Machine-learning estimates for possibly hypothetical materials

We ran ML-DFT (r2SCAN) on SnPt₂RhBa₈ (Cmmm) and found that its elastic tensor component C13 is 16 GPa.
We ran ML-DFT (r2SCAN) on PaScSi3 (P21/m) and found that its elastic tensor component C13 is 65 GPa.
We ran ML-r2SCAN+rVV10 on Rb₇SbBr₃ClF₆ (P1̄) and found that its elastic tensor component C13 is 14 GPa.
We ran ML-DFT (r2SCAN) on Ni₅B₆ (Cmmm) and found that its elastic tensor component C13 is 180 GPa.